Q: What does ML-r2SCAN+rVV10 give for Ba₄As₂O(001) with a hexagonal NbN(10-10) overlayer (remark: this method failed a lab check)?
A: The interfacial work of separation is 0.92 J/m².

Task: estimate the ML-r2SCAN+rVV10 result for ZnGa₂S₄(100) with a Ti₂C(100) overlayer (remark: this method failed a lab check).
Answer: interfacial work of separation 1.92 J/m²

Q: What does ML-r2SCAN+rVV10 give for SiC₂N₄(100) with a Sr₂NBr(0001) overlayer (remark: this method failed a lab check)?
A: The interfacial work of separation is 0.65 J/m².

Q: What does ML-r2SCAN+rVV10 give for TlBr(110) with a TiN(100) overlayer (remark: this method failed a lab check)?
A: The interfacial work of separation is 0.61 J/m².

Task: estimate the ML-r2SCAN+rVV10 result for cubic C(110) with a NbRu(110) overlayer, coincidence cell 3 (remark: this method failed a lab check).
Answer: interfacial work of separation 5.47 J/m²

Task: estimate the ML-r2SCAN+rVV10 result for Cmcm HfSi2(010) on Ccce AuSn4(010) (remark: this method failed a lab check).
Answer: interfacial work of separation 1.98 J/m²

Task: estimate the ML-r2SCAN+rVV10 result for PdS(100) with an YPO₄(100) overlayer (remark: this method failed a lab check).
Answer: interfacial work of separation 0.57 J/m²

Q: What does ML-r2SCAN+rVV10 give for Y₃Al₅O₁₂(110) with a trigonal SiO₂(01-11) overlayer (remark: this method failed a lab check)?
A: The interfacial work of separation is 2.68 J/m².